Machine-learning estimates, not calculations

monoclinic HfO2, Re-on-Hf substitution directly beside the As-on-O substitution | surrogate HSE06 (remark: shallow levels aren't counted) | +8/+6 ionization level above the VBM 1.14 eV
monoclinic ZrO2, complex of calcium substituting for zirconium and silicon on the oxygen site | estimated HSE06 | binding energy (positive if they attract) (Ca_Zr(-2) + Si_O(+6) → Ca_Zr–Si_O(+4)) 3.13 eV
Si-I, first-neighbour pair formed by Cl at an interstitial site and an interstitial Fe atom | ML-predicted HSE06 | E_B (neutral) 0.7 eV
In2O3 (Ia-3), interstitial chromium diffusion, bixbyite, charge +2 | ML-HSE06 | migration energy 1.13 eV
theta-Al2O3 (C2/m), Cu_i-K_i complex | estimated HSE06 | binding energy for Cu_i(+3) + K_i(+1) → Cu_i–K_i(+4) -1.11 eV
hexagonal La2O3 (P-3m1), As substituting for O paired with an extra, interstitial Co atom | ML-HSE06 (remark: shallow levels aren't counted) | position of the +5/+4 level above the VBM 1.64 eV
α-quartz SiO2, F_O-Na_Si pair | estimated HSE06 | binding energy in the neutral charge state 7.05 eV
Si2N2O (Cmc21), substitutional Sc on the Si site immediately neighbouring Ge substituting for Si | ML-HSE06 | reaction energy gain for Ge_Si(-2) + Sc_Si(-1) → Ge_Si–Sc_Si(-3) -0.87 eV
rutile GeO2, Nb substituting for Ge immediately neighbouring an extra C atom between lattice sites | ML-HSE06 | binding energy in the neutral charge state 0.86 eV
zinc-blende ZnS, nearest-neighbor pair of a N atom at an interstitial site and substitutional Ti on the Zn sublattice | ML-predicted HSE06 | defect-pair binding energy for Ti_Zn(+1) + N_i(0) → Ti_Zn–N_i(+1) 1.62 eV
tungstenite (WS2) (P63/mmc), Mg on W's site next to a vacancy of S | estimated HSE06 | binding energy (positive if they attract) (Mg_W(-2) + v_S(0) → Mg_W–v_S(-2)) 0.64 eV
SiC (F-43m), -2 state of N_C with a neighbouring V_C, 3C | estimated HSE06 | migration barrier 3.87 eV
In0.5Ga0.5As, with In and Ga in alternate (001) planes (the real alloy is mostly random), Ni_Ga-Y_In pair | ML-estimated HSE06 | pair binding energy (Ni_Ga(-1) + Y_In(0) → Ni_Ga–Y_In(-1)) -0.02 eV
YOF (R-3m), migration of interstitial zirconium, rhombohedral, charge +4 | estimated r2SCAN | migration energy 2.55 eV
SiGe, ordered as zinc blende (the real alloy is random), Sb on Si's site next to interstitial H | ML-predicted HSE06 (remark: shallow levels aren't counted) | CBM-referenced depth of ε(+2/0) 1.04 eV
wurtzite GaN, interstitial Li beside an O atom occupying a N site | ML-predicted HSE06 | association energy for O_N(+1) + Li_i(+1) + 2 e⁻ → O_N–Li_i(0) -0.33 eV
cubic ZnSe, interstitial Be next to interstitial Li | ML-estimated HSE06 | pair binding energy (Be_i(0) + Li_i(+1) → Be_i–Li_i(+1)) 0.31 eV
litharge-type SnO, Ga on the Sn sublattice and a single Ag atom replacing Sn on neighbouring sites | ML-estimated HSE06 (remark: shallow levels aren't counted) | transition level for -1/-2 relative to the VBM 0.49 eV
zinc-blende AlAs (F-43m), nearest-neighbor pair of Cd in place of one Al atom and a C atom occupying an As site | ML-HSE06 | binding energy (positive if they attract) (Fermi level at mid-gap) -0.33 eV
diamond-cubic Ge (Fd-3m), interstitial O atom adjacent to the Zn-on-Ge substitution | surrogate HSE06 (remark: shallow levels aren't counted) | -1/-2 level relative to the VBM 0.1 eV
TiO2 (I41/amd), migration of interstitial scandium, anatase, charge +3 | ML-HSE06 | migration barrier 1.22 eV
wurtzite ZnO (P63mc), Na on the Zn sublattice directly beside the C_O substitutional defect | ML-estimated HSE06 (remark: shallow levels aren't counted) | location of ε(+3/+1) above the valence band edge 1.02 eV
rutile SnO2, C on the O site paired with a Ge atom occupying a Sn site | surrogate HSE06 (remark: shallow levels aren't counted) | transition level above valence band (+2/-1) 2.78 eV
rock-salt TiN, Bi_N bound to a nearest-neighbour N vacancy | ML-r2SCAN | diffusion barrier 3.85 eV